Neural-network predictions for possibly hypothetical materials (not first-principles results):

Compound & Space group & Theory & Remark & Highest zone-center phonon frequency [cm-1] \\
\hline
AuAlSr$_{2}$CsF$_{14}$ & C2/m & ML-DFT-r2SCAN & without LO-TO splitting & 699 \\
Hf4Rh7Ge6 & Im-3m & ML-DFT-r2SCAN & without LO-TO splitting & 267 \\